Calculated results with some random noise added

Within approximate HSE, the Zr-Zr pair (Zr_Hf–Zr_Hf) in orthorhombic HfO2 (space group Pca21, no. 29) is found to have a complex binding energy (energy cost of separating the pair) for Zr_Hf⁰ + Zr_Hf⁰ → (Zr_Hf–Zr_Hf)⁰ of -0.24 eV.